Learned estimates of DFT results for known or invented materials (not first-principles results):

Within ML-r2SCAN+U, Sr2TaO4 [P21/c] (at 300 K) is found to have a lattice contribution to thermal conductivity in the isotopically pure limit of 2.3 W m-1 K-1.

Within ML-r2SCAN+rVV10, Si3As2Se3 [P-4] is found to have a r2SCAN-BTE orientationally averaged lattice thermal conductivity at 300 K in the isotopically pure limit of 7 W m-1 K-1.

Within ML-r2SCAN+U, GeSnTeO6 [P-31c] (at 300 K) is found to have a lattice contribution to thermal conductivity in the isotopically pure limit of 10 W m-1 K-1.

Within ML-DFT-r2SCAN, LaTaO3(TeO3) [P-1] is found to have a r2SCAN-BTE orientationally averaged lattice thermal conductivity at 300 K in the isotopically pure limit of 2.8 W m-1 K-1.

NiMgO3 [R3] (at 300 K) was studied in ML-DFT-r2SCAN, where its lattice contribution to thermal conductivity in the isotopically pure limit equals 25 W m-1 K-1.

BeGa2O4 [P4122] (at 300 K) was studied in ML-DFT-r2SCAN, where its lattice contribution to thermal conductivity in the isotopically pure limit equals 19 W m-1 K-1.

Within ML-r2SCAN+rVV10, Na2InAlTe4 [I-4] is found to have a r2SCAN-BTE orientationally averaged lattice thermal conductivity at 300 K in the isotopically pure limit of 0.7 W m-1 K-1.

Within ML-r2SCAN+rVV10, Y3Ho3Sc2S12 [R-3m] is found to have a r2SCAN-BTE orientationally averaged lattice thermal conductivity at 300 K in the isotopically pure limit of 2.6 W m-1 K-1.

ZnBe2Te3 [P63mc] (at 300 K) was studied in ML-DFT-r2SCAN, where its lattice contribution to thermal conductivity in the isotopically pure limit equals 24 W m-1 K-1.

CsScTe2S2 [P-1] (at 300 K) was studied in ML-r2SCAN+rVV10, where its lattice contribution to thermal conductivity in the isotopically pure limit equals 0.8 W m-1 K-1.

Within ML-r2SCAN+rVV10, BeCdSi2P4 [I-4] is found to have a r2SCAN-BTE orientationally averaged lattice thermal conductivity at 300 K in the isotopically pure limit of 22 W m-1 K-1.

RaCaMgSb5Te18P7 [P-1] (at 300 K) was studied in ML-r2SCAN+rVV10, where its lattice contribution to thermal conductivity in the isotopically pure limit equals 0.5 W m-1 K-1.

Within ML-DFT-r2SCAN, LaBi3TeO8 [Cm] is found to have a r2SCAN-BTE orientationally averaged lattice thermal conductivity at 300 K in the isotopically pure limit of 1.3 W m-1 K-1.

TlAg47S24 [P2/m] (at 300 K) was studied in ML-DFT-r2SCAN, where its lattice contribution to thermal conductivity in the isotopically pure limit equals 0.31 W m-1 K-1.

RhSbS4 [C2/m] (at 300 K) was studied in ML-r2SCAN+rVV10, where its lattice contribution to thermal conductivity in the isotopically pure limit equals 28 W m-1 K-1.

Within ML-DFT-r2SCAN, YNbF6 [P42/mcm] (at 300 K) is found to have a lattice contribution to thermal conductivity in the isotopically pure limit of 2.9 W m-1 K-1.

Within ML-DFT-r2SCAN, Al3Cr5O12 [P1] (temperature: 300) is found to have a r2SCAN-BTE orientationally averaged lattice thermal conductivity at 300 K in the isotopically pure limit of 31 W m-1 K-1.

Within ML-DFT-r2SCAN, TbMgTe2AsPb [Pnma] (temperature: 300) is found to have a r2SCAN-BTE orientationally averaged lattice thermal conductivity at 300 K in the isotopically pure limit of 0.7 W m-1 K-1.

Rb3La3US8 [R-3m] (at 300 K) was studied in ML-r2SCAN+rVV10, where its lattice contribution to thermal conductivity in the isotopically pure limit equals 2.0 W m-1 K-1.

Within ML-r2SCAN+U, Sr4MoO6 [C2/c] (at 300 K) is found to have a lattice contribution to thermal conductivity in the isotopically pure limit of 3 W m-1 K-1.

Within ML-DFT-r2SCAN, K6ZnSi2O8 [P-1] (at 300 K) is found to have a lattice contribution to thermal conductivity in the isotopically pure limit of 1.0 W m-1 K-1.

Within ML-DFT-r2SCAN, Mg2ZnCdS4 [Pmm2] (temperature: 300) is found to have a r2SCAN-BTE orientationally averaged lattice thermal conductivity at 300 K in the isotopically pure limit of 10 W m-1 K-1.

Within ML-r2SCAN+U, WAs2O7 [P1] (at 300 K) is found to have a lattice contribution to thermal conductivity in the isotopically pure limit of 2.8 W m-1 K-1.

Within ML-DFT-r2SCAN, K3HoSi3O9 [Pmn21] (temperature: 300) is found to have a r2SCAN-BTE orientationally averaged lattice thermal conductivity at 300 K in the isotopically pure limit of 1.0 W m-1 K-1.